Surrogate-model predictions for known or invented materials (not first-principles results).

According to ML-HSE06, on the structure from r²SCAN+U, Mo2Na2O7 (I41/a) has an optical permittivity ε_opt of 3.18.